According to ML-DFT (r2SCAN), a (101̄1)-oriented SrP₂O₆ surface [P3̄1m] has an ionization potential of 7.26 eV.

According to ML-DFT (r2SCAN), a (1 1 0)-oriented CaZr₂O₅ surface [Cmcm] has an ionization potential of 6.16 eV.

According to ML-r2SCAN+U, a (1 0 1)-oriented AgNi₃Mn₂O₄(BO₃)₂ surface [P2₁/c] has an ionization potential of 5.41 eV.

At the ML-DFT (r2SCAN) level, a (0 1 0)-oriented ZnGa₂ZrN₄ surface [Pc] shows an ionization potential of 5.00 eV.

At the ML-r2SCAN+U+rVV10 level, a (3 1 0)-oriented TlRuReO₇ surface [Cmc2₁] shows an ionization potential of 6.60 eV.

According to ML-r2SCAN+rVV10, a (1 0 2)-oriented InYN₂ surface [I4̄2d] has an ionization potential of 3.89 eV.

According to ML-r2SCAN+rVV10, a (0 1 1)-oriented olivine-type LiNiPO₄ surface has an ionization potential of 5.69 eV.

At the ML-DFT (r2SCAN) level, a (1 1 1)-oriented GaSc₃O₆ surface [Ia3̄] shows an ionization potential of 6.50 eV.